compound  space group  system  functional  remark  result
VRuRhPt  Pmmm  -  ML-DFT (r2SCAN)  -  ω_p 5.7 eV
a-Al0.9Y0.1O1.5 deposited on Ge  -  -  ML-r2SCAN with hybrid band edges  a learned potential made the glass; this method failed a lab check  electron injection barrier 2.8 eV
MgMn4S5  I4/mmm, No. 139  -  ML-DFT (r2SCAN)  -  electron effective mass m* 1.2 mₑ
BaMg2RhH8  P4_2/mmc, No. 131  -  ML-r2SCAN, quasi-harmonic to first order  -  r²SCAN orientation-averaged coefficient of linear thermal expansion at room temperature 19 10⁻⁶/K
Cr5Pb3  P63/mcm  (11-22) surface  ML-r2SCAN+rVV10  -  vacuum work function 4.1 eV
CaTi4Sn3O12  P4mm, No. 99  -  ML-DFT (r2SCAN)  -  valence-band hole effective mass 0.9 mₑ
LaGd2YN4  R-3m, No. 166  -  ML-DFT (r2SCAN)  -  valence-band hole effective mass 0.6 mₑ
Rh5Pt2(0001) surface  R-3m, No. 166  -  ML-DFT (r2SCAN)  -  ΔE_NH3* (r2SCAN) -1.0 eV
CuAl2S3I  P1  -  ML-hybrid DFT (HSE06)  -  formation energy per atom -1.0 eV per atom
body-centered cubic molybdenum  -  dilute Ge impurity  ML-DFT (r2SCAN)  -  impurity solution energy relative to its pure element 0.0 eV
Ag(111) coating on orthorhombic perovskite-structured CaSnO3(001)  -  -  ML-r2SCAN+rVV10 with HSE06 band edges  -  Φ_Bn 0.9 eV
Sc4ZrN5  Immm  (114) surface  ML-DFT (r2SCAN)  -  surface energy γ 1.5 J/m2
LaZnPO  P4/nmm, No. 129  O vacancy, growth conditions giving the lowest defect formation energy  ML-r2SCAN with HSE06 band edges  further charges may be stable  formation energy for E_F in the middle of the band gap 0.6 eV
MgNb deposited on a-HfO2  -  -  ML-DFT (r2SCAN)  a learned potential made the glass; this method failed a lab check  effective workfunction Φ_eff 3.3 eV
Zn15CuHf16O48  P1  -  ML-hybrid DFT (HSE06)  -  estimated E_gap 3.2 eV
vanadium diantimonide  C2/m, No. 12  -  ML-DFT (r2SCAN)  -  modulus of rigidity 64 GPa